- Zr3In7IrPd5 (space group P-42m): ML-DFT-r2SCAN shear modulus 40 GPa
- InAs1−xPx (x = 0.1875)/HgxMg1−xSe (x = 0.125) heterojunction, coherently strained to (110)-oriented GaAs: ML-HSE06 + spin-orbit coupling (remark: this method failed a lab check) Ec(Hg0.125Mg0.875Se) - Ec(InAs0.8125P0.1875) 0.5 eV
- Ca4Al6WO16 (space group I-43m), neutral O vacancy, O-rich: ML-DFT-r2SCAN ΔEf 6.0 eV
- Sb(0001) on LaOCl(001): ML-r2SCAN+rVV10 with HSE06 band edges electron barrier height 2.0 eV
- Pa-3 PdAs2(110)/I-42m V3S(100), coincidence cell 3: ML-r2SCAN+rVV10 (remark: this method failed a lab check) work of separation W_sep 2.7 J/m^2
- Ga2ZnGe2 (space group P4/mbm), (221) face: ML-DFT-r2SCAN E_vac − EF 4.4 eV
- P-3m1 MgCl2(0001) on I41/amd Mg2NF(001): ML-r2SCAN+rVV10 with HSE06 band edges Ev(MgCl2) - Ev(Mg2NF) -4.5 eV
- CrNb3(PO4)6 (space group R3): ML-r2SCAN+U electron effective mass 6 m₀
- V3Si on a GaN(000-1) substrate: ML-DFT-r2SCAN interface energy E_int 1.0 J/m^2
- ordered Cd0.25Zn0.75BeSe2 (space group Pm): ML-DFT-HSE06 predicted bandgap 3.3 eV
- amorphous Fe70Zn12B9Ti9: ML-DFT-r2SCAN (remark: a learned potential made the glass; the modulus is about 15% above a fully relaxed glass's) Young's modulus 132 GPa
- In2GaAs3 (space group I-4m2), (116) face: ML-DFT-r2SCAN ionisation energy 5.1 eV
- Y4Sn3S12 (space group P1), tin-site aluminum: ML-DFT-HSE06 (remark: further charges may be stable) (-1/0) charge transition level above the VBM 0.4 eV
- HfC (space group Fm-3m), (110) face: ML-RPBE RPBE Ead(OH) -1.2 eV
- Ba2BN2F (space group Pnma): ML-DFT-r2SCAN hole mass 2.0 m₀
- Sc2PtAg (space group Fm-3m), (100) face: ML-DFT-r2SCAN E_vac − EF 3.8 eV
- Ge/AlxGa1−xAs (x = 0.3125) heterojunction, coherently strained to (001)-oriented Al0.625Ga0.375As: ML-HSE06 + spin-orbit coupling (remark: this method failed a lab check) Ev(Ge) - Ev(Al0.3125Ga0.6875As) 0.8 eV
- SrSn0.25Ti0.75O3/BiGaO3 on KSbO3(001): an ML model of a dielectric-dependent hybrid + spin-orbit coupling (remark: this method failed a lab check) Ec(BiGaO3) - Ec(SrSn0.25Ti0.75O3) 0.4 eV
- SrCa2WO6 (space group R3): ML-DFT-HSE06 predicted bandgap 5.0 eV
- La2AgC2 (space group C2/c): ML-DFT-r2SCAN plasma frequency 2.5 eV
- TlInTeS4 (space group I-4): ML-r2SCAN+rVV10 shear modulus 11 GPa
- P4/mmm TaRu(111)/Pm-3m TmAu(110), coincidence cell 3: ML-r2SCAN+rVV10 (remark: this method failed a lab check) work of separation W_sep 3.5 J/m^2
- R-3m CuAlO2(01-12) on P-4m2 InGaAs2(001) [zincblende (100)]: ML-r2SCAN+rVV10 with HSE06 band edges Ev(CuAlO2) - Ev(InGaAs2) -1.7 eV
- SrCo2O4 (space group Fd-3m): ML-r2SCAN+U (remark: without LO-TO splitting) ω_max(Γ) 672 cm⁻¹
- amorphous SiO2-MgO-Ta2O5 (molar ratio 48.9:44.7:6.4): ML-DFT-HSE06 (remark: a learned potential made the glass) predicted gap with tail states 5.3 eV
- LaYCo2Si2 (space group P4mm), (221) surface: ML-DFT-r2SCAN E_vac − EF 3.3 eV
- F in Ta at 900 K: ML-DFT-r2SCAN Gibbs free energy of grain boundary segregation -1.4 eV
- Ti3Au2Zn3 (space group P4/m), (211) surface: ML-DFT-r2SCAN γ_surf 1.6 J/m^2
- Zn2GaO2N (space group Cmc21), gallium-site silicon: ML-r2SCAN with HSE06 band edges (remark: further charges may be stable) (0/+1) charge transition level above the VBM 2.6 eV
- Ta2O2(SeO4) (space group C2/c): ML-DFT-r2SCAN E_form -2.4 eV per atom
- V3P6O20 (space group C2221): ML-r2SCAN+U+rVV10 compression modulus 75 GPa
- I4/mmm MoSi2(110) on Fm-3m NaF(100): ML-r2SCAN+rVV10 with HSE06 band edges (remark: this method failed a lab check) electron barrier height 3.1 eV